Rough figures, taken from calculations and perturbed at random.

The approximate LDA (VASP, on a learned potential's structure) data give the segregation energy per defect for the second variant of the Σ13(320) molybdenum grain boundary with one carbon atom occupying interstitial position 1 and another occupying interstitial position 2 as about -2.4 eV.
The entry for a Σ = 11 (113) CSL boundary in copper (2-fold simulation cell) with O in place of the tightly packed Cu atom and S inserted in void 2 records the approximate HSE06 (Ansatz, on a learned potential's structure, coarse mesh) segregation energy per defect as -0.5 eV.
The approximate r²SCAN (VASP, on a learned potential's structure, cutoff ev: 450, mesh ang: 32, semicore: True) number for the segregation energy per defect of the W Σ9(114) grain boundary with a vacancy at the loose site is -3.39 eV.
For a Σ5(310) grain boundary in copper with sulfur occupying interstice 1 and oxygen replacing the host atom at the spacious site, we find the approximate r²SCAN (Ansatz, on a learned potential's structure, mesh ang: 45) segregation energy per defect to be about -1.2 eV.
For the S-segregated Σ5(210) boundary in Mo (interstitial position 1), approximate LDA (Quantum ESPRESSO, on a learned potential's structure, mesh ang: 31) gives the segregation energy per defect as -2.61 eV.
